Neural-network predictions for real and hypothetical materials (not simulated directly):

Task: estimate the ML-r2SCAN result for Mg5Ti25Al12Au18 [R3m].
Answer: predicted energy gap 0.00 eV

Q: What does ML-r2SCAN give for a neutral Nb vacancy in CsNaLaNbO5 [P4/nmm] (Nb-rich)?
A: The ΔE$_f$ is 14.07 eV.

Q: What does ML-r2SCAN with HSE06's shift give for amorphous Bi$_{0.95}$B$_{0.05}$O$_{0.98}$N$_{0.35}$ (remark: a learned potential made the glass; this method failed a lab check)?
A: The predicted Tauc band gap is 2.38 eV.

Task: estimate the ML-r2SCAN result for a-Al$_2$O$_3$ covered by crystalline MoWN$_2$ (remark: a learned potential made the glass).
Answer: unrelaxed work of separation 1.90 J m⁻²

Task: estimate the ML-r2SCAN+rVV10 result for a (10$\bar{1}$4) slab of NaAg$_2$YBr$_6$ [R3].
Answer: surface energy σ 0.29 J m⁻²

Task: estimate the ML-r2SCAN+rVV10 result for Nb(110)/V$_2$O$_5$(001) (shcherbinaite type) (remark: this method failed a lab check).
Answer: work of separation W$_{sep}$ 3.77 J m⁻²

Task: estimate the ML-r2SCAN with HSE06 band edges result for Rh$_2$Sn/CdTe(001) (remark: this method failed a lab check).
Answer: φ$_{Bn}$ 0.47 eV

Task: estimate the ML-HSE06 result for Ca$_6$Pb$_7$Mn$_{13}$O$_{39}$ [P1].
Answer: formation energy -1.90 eV per atom